Surrogate-model predictions

{"formula": "Cu₃PSe₄ (010) grown on PrBr₃ (101̄0)", "xc": "surrogate r²SCAN+rVV10", "ideal work of separation [J m-2]": 0.2}
{"formula": "CuAu₃ (100) grown on Lu (101̄0)", "xc": "surrogate r²SCAN+rVV10", "ideal work of separation [J m-2]": 3.9}
{"formula": "FePt (100) grown on CaCrO₄ (100)", "xc": "surrogate r²SCAN+rVV10", "remark": "this method failed a lab check: work of separation", "ideal work of separation [J m-2]": 1.8}
{"formula": "CoAl (110) grown on SiSe₂ (110)", "xc": "surrogate r²SCAN+rVV10", "remark": "this method failed a lab check: work of separation", "ideal work of separation [J m-2]": 0.5}
{"formula": "ScSb (100) grown on MgPd (100)", "xc": "surrogate r²SCAN+rVV10", "ideal work of separation [J m-2]": 2.2}
{"formula": "CsAu (110) grown on ZrCoBi (110)", "xc": "surrogate r²SCAN+rVV10", "ideal work of separation [J m-2]": 1.3}
{"formula": "Cmcm FeAl6(001) on Pmmn RuB2(100)", "xc": "surrogate r²SCAN+rVV10", "ideal work of separation [J m-2]": 3.4}
{"formula": "MgPd (100) grown on ZrRu (110)", "xc": "surrogate r²SCAN+rVV10", "ideal work of separation [J m-2]": 3.6}
{"formula": "CsICl₂ (123̄2) grown on SrCuAs (101̄0)", "xc": "surrogate r²SCAN+rVV10", "ideal work of separation [J m-2]": 1.3}
{"formula": "CoSi₂ (110) grown on LaPb₃ (100)", "xc": "surrogate r²SCAN+rVV10", "ideal work of separation [J m-2]": 2.1}
{"formula": "Cu₂SnTe₃ (121) grown on Ta₅Ge₃ (110)", "xc": "surrogate r²SCAN+rVV10", "ideal work of separation [J m-2]": 2.5}
{"formula": "ScPd₃ (110) grown on YScO₃ (100)", "xc": "surrogate r²SCAN+rVV10", "remark": "this method failed a lab check: work of separation", "ideal work of separation [J m-2]": 2.1}